Machine-learning estimates for real and hypothetical materials

- RbLiCa8As2O14 [P63mc]: ML-r²SCAN (remark: without LO-TO splitting) highest zone-center phonon 765 cm⁻¹
- BaSn2O3 [C2/c], K on Ba's site: ML-HSE (remark: further charges may be stable) transition level above valence band (0/-1) 0.01 eV